Properties predicted by machine learning for real and hypothetical materials (not simulated directly)

Hf (space group #194), isolated Ru solute atom; ML-r²SCAN; solution energy E_sol (elemental solute reference): 0.50 eV